Estimates for ideal, clean interfaces

ML-estimated r2SCAN+rVV10 gives NaCl-type TbAs(100) deposited on hexagonal NbAu₂(101̄1) a work of separation per unit area of 2.03 J/m². ML-estimated r2SCAN+rVV10 predicts that cubic LaS(100) deposited on orthorhombic Na₃AgO₂(110) (remark: this method failed a lab check: work of separation) has a work of separation per unit area of 1.27 J/m².